Surrogate-model predictions

formula; space group; case; functional; result
alpha-Al2O3; R-3c; Ge on Al's site next to interstitial Ni; surrogate hybrid DFT (HSE06); association energy (isolated defects minus complex) for Fermi energy at mid-gap 0.18 eV
α-quartz SiO₂; -; Na in an interstitial position neighboring Cr in an interstitial position; ML-estimated hybrid DFT (HSE06); association energy (isolated defects minus complex) for neutral defects 2.01 eV
diamond (C); -; Be in an interstitial position neighboring substitutional O; surrogate hybrid DFT (HSE06); association energy (isolated defects minus complex) for O(C)⁻¹ + Beᵢ⁰ → (O(C)-Beᵢ)⁻¹ 4.25 eV
indium gallium zinc oxide InGaZnO₄; P2/m; O-site Te neighboring In-site Be, an ordered alloy; ML-estimated hybrid DFT (HSE06); association energy (isolated defects minus complex) for Fermi energy at mid-gap 1.45 eV
alpha-SnO; P4/nmm; F on O's site next to interstitial Mn; ML-predicted hybrid DFT (HSE06); association energy (isolated defects minus complex) for F(O)⁺¹ + Mnᵢ⁺² → (F(O)-Mnᵢ)⁺³ -0.44 eV
wurtzite BeO; P63mc; As on O's site next to a vacancy of O; surrogate hybrid DFT (HSE06); association energy (isolated defects minus complex) for As(O)⁻¹ + V(O)⁻² → (As(O)-V(O))⁻³ 0.52 eV
β-Ga₂O₃; C2/m; Ga-site Sn neighboring Ga-site Ca; surrogate hybrid DFT (HSE06); association energy (isolated defects minus complex) for Ca(Ga)⁰ + Sn(Ga)⁺¹ → (Ca(Ga)-Sn(Ga))⁺¹ 0.14 eV
zinc-blende GaAs; F-43m; Ca on Ga's site next to S on As's site; ML-hybrid DFT (HSE06); association energy (isolated defects minus complex) for Fermi energy at the conduction band edge 0.82 eV
monoclinic ZrO₂; -; O-site Se neighboring Zr-site Ge; surrogate hybrid DFT (HSE06); association energy (isolated defects minus complex) for Ge(Zr)⁺¹ + Se(O)⁺⁴ + h⁺ → (Ge(Zr)-Se(O))⁺⁶ 1.19 eV
4H-SiC; -; C-site vacancy neighboring C-site P; ML-estimated hybrid DFT (HSE06); association energy (isolated defects minus complex) for P(C)⁺¹ + V(C)⁺² → (P(C)-V(C))⁺³ -0.5 eV
Si; -; Ni in an interstitial position neighboring C in an interstitial position; estimated hybrid DFT (HSE06); association energy (isolated defects minus complex) for Fermi energy at mid-gap 0.88 eV
bixbyite In₂O₃; -; In-site Si neighboring O-site As; ML-predicted hybrid DFT (HSE06); association energy (isolated defects minus complex) for As(O)⁺⁵ + Si(In)⁺¹ → (As(O)-Si(In))⁺⁶ 0.21 eV
HfSiO4; I41/amd; Sc on Si's site next to Ti on Hf's site; surrogate hybrid DFT (HSE06); association energy (isolated defects minus complex) for neutral defects 0.53 eV
anatase (TiO₂); -; O-site Se neighboring Ti-site Sc; ML-predicted hybrid DFT (HSE06); association energy (isolated defects minus complex) for neutral defects 0.9 eV
wurtzite AlN; P63mc; Se on N's site next to Sr on Al's site; surrogate hybrid DFT (HSE06); association energy (isolated defects minus complex) for Fermi energy at the valence band edge 0.93 eV
tungstenite (WS₂); P6₃/mmc; O in an interstitial position neighboring Li in an interstitial position; ML-hybrid DFT (HSE06); association energy (isolated defects minus complex) for Liᵢ⁺¹ + Oᵢ⁰ → (Liᵢ-Oᵢ)⁺¹ 0.34 eV